AgNbO3/K0.5Ag0.5NbO3 on KNbO3(001); an ML model of a dielectric-dependent hybrid+SOC (remark: this method failed a lab check); valence band offset ΔE$_v$ (positive if lower in K$_{0.5}$Ag$_{0.5}$NbO$_3$) 0.4 eV
β-Ga$_{1.5}$Al$_{0.5}$O$_3$/β-AlGa$_{0.5}$In$_{0.5}$O$_3$ heterostructure (substrate: β-Al$_{0.25}$In$_{0.25}$Ga$_{1.5}$O$_3$(001)); an ML model of a dielectric-dependent hybrid+SOC (remark: this method failed a lab check); valence band offset ΔE$_v$ (positive if lower in β-AlIn$_{0.5}$Ga$_{0.5}$O$_3$) 0.0 eV
Sr0.5Pb0.5TiO3/KTa0.75Nb0.25O3 on KTaO3(001); an ML model of a dielectric-dependent hybrid+SOC (remark: this method failed a lab check); valence band offset ΔE$_v$ (positive if lower in KTa$_{0.75}$Nb$_{0.25}$O$_3$) 1.0 eV
PbHfO$_3$/PbTi$_{0.5}$Hf$_{0.5}$O$_3$ heterostructure (substrate: PbZrO$_3$(001)); an ML model of a dielectric-dependent hybrid+SOC (remark: this method failed a lab check); valence band offset ΔE$_v$ (positive if lower in PbHf$_{0.5}$Ti$_{0.5}$O$_3$) 0.0 eV
YAl0.25In0.75O3/NaNbO3 on La0.5Bi0.5Al0.25In0.75O3(001); an ML model of a dielectric-dependent hybrid+SOC (remark: this method failed a lab check); valence band offset ΔE$_v$ (positive if lower in NaNbO$_3$) -0.1 eV
NaNbO$_3$/KNb$_{0.75}$Ta$_{0.25}$O$_3$ heterostructure (substrate: PbHf$_{0.25}$Sn$_{0.75}$O$_3$(001)); an ML model of a dielectric-dependent hybrid+SOC (remark: this method failed a lab check); valence band offset ΔE$_v$ (positive if lower in KTa$_{0.25}$Nb$_{0.75}$O$_3$) 0.1 eV
PbSnO$_3$/Y$_{0.5}$La$_{0.5}$ScO$_3$ heterostructure (substrate: LaInO$_3$(001)); an ML model of a dielectric-dependent hybrid+SOC (remark: this method failed a lab check); valence band offset ΔE$_v$ (positive if lower in La$_{0.5}$Y$_{0.5}$ScO$_3$) 0.5 eV
β-Al$_{0.75}$In$_{0.5}$Ga$_{0.75}$O$_3$/β-Al$_{1.25}$In$_{0.5}$Ga$_{0.25}$O$_3$ heterostructure (substrate: β-Al$_{0.25}$Ga$_{1.75}$O$_3$(010)); an ML model of a dielectric-dependent hybrid+SOC (remark: this method failed a lab check); valence band offset ΔE$_v$ (positive if lower in β-Al$_{1.25}$In$_{0.5}$Ga$_{0.25}$O$_3$) 0.2 eV